# Surrogate-model predictions for known or invented materials (not simulated directly)

With ML-r2SCAN+rVV10, we obtain for a-Si23.1Ca8.3Zr4.7O63.9 (remark: a learned potential made the glass) a density ρ of 2.89 g/cm³.
Calculations on amorphous Si55B19Y17Ti9 oxide with ML-r2SCAN+rVV10 (remark: a learned potential made the glass) yield a density ρ of 2.89 g/cm³.
Calculations on amorphous Zn66Se34 oxide with ML-r2SCAN+rVV10 (remark: a learned potential made the glass) yield a density ρ of 5.03 g/cm³.
Calculations on amorphous 67.8HfO2–13Nb2O5–19.2ZrO2 (mol%) with ML-r2SCAN+rVV10 (remark: a learned potential made the glass) yield a density ρ of 7.60 g/cm³.
Calculations on amorphous gallium-tellurium-sulfur (28 at.% Ga, 52 at.% Te and 20 at.% S) with ML-r2SCAN+rVV10 (remark: a learned potential made the glass) yield a density ρ of 4.94 g/cm³.
With ML-r2SCAN+rVV10, we obtain for a-In32.8Ge3.4W1.9O61.8 (remark: a learned potential made the glass) a density ρ of 6.73 g/cm³.
Calculations on a-Ti22.9Nb6.7Ta2.2O68.2 with ML-r2SCAN+rVV10 (remark: a learned potential made the glass) yield a density ρ of 4.44 g/cm³.
Calculations on a-(Te0.5Sn0.5)O2 with ML-r2SCAN+rVV10 (remark: a learned potential made the glass) yield a density ρ of 5.89 g/cm³.
Calculations on a-Ba21.8Si19.1B3.6O36.1N19.5 with ML-r2SCAN+rVV10 (remark: a learned potential made the glass) yield a density ρ of 4.37 g/cm³.
Calculations on a-(Zr0.8Ti0.16Si0.04)O2 with ML-r2SCAN+rVV10 (remark: a learned potential made the glass) yield a density ρ of 5.17 g/cm³.
With ML-r2SCAN+rVV10, we obtain for amorphous germanium-silicon-antimony-sulfur (49 at.% Ge, 16 at.% Si, 28 at.% Sb and 7 at.% S) (remark: a learned potential made the glass) a density ρ of 5.02 g/cm³.
Calculations on amorphous germanium-tellurium-selenium (4 at.% Ge, 71 at.% Te and 25 at.% Se) with ML-r2SCAN+rVV10 (remark: a learned potential made the glass) yield a density ρ of 5.40 g/cm³.
Calculations on amorphous Si73Zn21Ga6 oxide with ML-r2SCAN+rVV10 (remark: a learned potential made the glass) yield a density ρ of 2.78 g/cm³.
With ML-r2SCAN meta-GGA, we obtain for molybdenum-titanium-cobalt-tungsten metallic glass (41 at.% Mo, 41 at.% Ti, 10 at.% Co and 8 at.% W) (remark: a learned potential made the glass) a density ρ of 8.36 g/cm³.
With ML-r2SCAN+rVV10, we obtain for a-Si24Al14.7O44.2N17.2 (remark: a learned potential made the glass) a density ρ of 2.78 g/cm³.
With ML-r2SCAN+rVV10, we obtain for amorphous Sn70In14Al9Zn7 oxide (remark: a learned potential made the glass) a density ρ of 6.37 g/cm³.
Calculations on a-Ta24.4Sr7.3O68.3 with ML-r2SCAN+rVV10 (remark: a learned potential made the glass) yield a density ρ of 7.10 g/cm³.
With ML-r2SCAN+rVV10, we obtain for a-AsSe9 (remark: a learned potential made the glass) a density ρ of 4.23 g/cm³.
Calculations on a-Ta23.3Y7.4O69.3 with ML-r2SCAN+rVV10 (remark: a learned potential made the glass) yield a density ρ of 7.30 g/cm³.
Calculations on a-Si25.2La5.9Al3.8O65 with ML-r2SCAN+rVV10 (remark: a learned potential made the glass) yield a density ρ of 3.12 g/cm³.
With ML-r2SCAN+rVV10, we obtain for a-P16.8Zn9.1In9.1O64.9 (remark: a learned potential made the glass) a density ρ of 4.23 g/cm³.
With ML-r2SCAN+rVV10, we obtain for amorphous zinc-cobalt-silicon-tellurium (31 at.% Zn, 12 at.% Co, 25 at.% Si and 32 at.% Te) (remark: a learned potential made the glass) a density ρ of 5.31 g/cm³.
With ML-r2SCAN+rVV10, we obtain for amorphous In83Sn11Zn6 oxide (remark: a learned potential made the glass) a density ρ of 6.82 g/cm³.
Calculations on a-Hf17.8Ta5.5Ti4.9Zr4.2O67.6 with ML-r2SCAN+rVV10 (remark: a learned potential made the glass) yield a density ρ of 7.95 g/cm³.
Calculations on amorphous Ge25P5Se37S33 with ML-r2SCAN+rVV10 (remark: a learned potential made the glass) yield a density ρ of 3.34 g/cm³.
Calculations on amorphous La62Co22Al16 oxide with ML-r2SCAN+rVV10 (remark: a learned potential made the glass) yield a density ρ of 5.81 g/cm³.
Calculations on a-Al33.1Sr7.8Si5.1O27N27 with ML-r2SCAN+rVV10 (remark: a learned potential made the glass) yield a density ρ of 3.38 g/cm³.
With ML-r2SCAN+rVV10, we obtain for a-Hf22.4Nb7.5Al2.6O67.5 (remark: a learned potential made the glass) a density ρ of 7.86 g/cm³.
Calculations on amorphous Ge37Ti36Zr20Nb7 oxide with ML-r2SCAN+rVV10 (remark: a learned potential made the glass) yield a density ρ of 4.30 g/cm³.
With ML-r2SCAN+rVV10, we obtain for a-Hf31.2Zr4.6La2.3O35.9N26 (remark: a learned potential made the glass) a density ρ of 9.23 g/cm³.
Calculations on amorphous N55Y22Zr23 with ML-r2SCAN meta-GGA (remark: a learned potential made the glass) yield a density ρ of 5.37 g/cm³.
With ML-r2SCAN+rVV10, we obtain for a-La20.2Ti10.7Ba8.7O60.4 (remark: a learned potential made the glass) a density ρ of 5.48 g/cm³.